Machine-learning estimates for possibly hypothetical materials (not first-principles results).

- Pa-3 PdAs2(111) on Cmc21 Si2N2O(010): ML-r2SCAN+rVV10 with HSE06 band edges (remark: this method failed a lab check) electron barrier 4.46 eV
- Fm-3m Ir2P(111) on P63/mmc MoSe2(0001): ML-r2SCAN+rVV10 with HSE06 band edges (remark: this method failed a lab check) electron barrier 0.64 eV
- trigonal Ti3O(0001) contact on cubic GaP(110): ML-r2SCAN+rVV10 with HSE06 band edges (remark: this method failed a lab check) electron barrier 1.05 eV
- hexagonal NbGe2(10-10) contact on rhombohedral La4Ti3O12(0001): ML-r2SCAN+rVV10 with HSE06 band edges (remark: this method failed a lab check) electron barrier 0.48 eV
- monoclinic MoTe2(001) contact on cubic KMgF3(100): ML-r2SCAN+rVV10 with HSE06 band edges (remark: this method failed a lab check) electron barrier 5.21 eV
- cubic ErSb(100) contact on hexagonal Al5C3N(0001): ML-r2SCAN+rVV10 with HSE06 band edges (remark: this method failed a lab check; 4f levels left out) electron barrier 0.91 eV
- hexagonal CrSb(0001) contact on rhombohedral GeTe(11-20): ML-r2SCAN+rVV10 with HSE06 band edges (remark: this method failed a lab check) electron barrier 0.53 eV
- cubic NdCd(110) contact on rhombohedral CdCl2(0001), fit 2: ML-r2SCAN+rVV10 with HSE06 band edges (remark: this method failed a lab check; 4f levels left out) electron barrier 0.27 eV
- orthorhombic YGe(001) contact on tetragonal ZnSnP2(100): ML-r2SCAN+rVV10 with HSE06 band edges (remark: this method failed a lab check) electron barrier 0.88 eV
- P6222 NbGe2(10-10) on Pnnm Bi2O2S(110), fit 3: ML-r2SCAN+rVV10 with HSE06 band edges (remark: this method failed a lab check) electron barrier -0.47 eV
- cubic CoGa(110) contact on tetragonal YPO4(100), fit 2: ML-r2SCAN+rVV10 with HSE06 band edges (remark: this method failed a lab check) electron barrier 3.55 eV
- tetragonal TaTe4(100) contact on monoclinic Ta2O5(100): ML-r2SCAN+rVV10 with HSE06 band edges (remark: this method failed a lab check) electron barrier 1.05 eV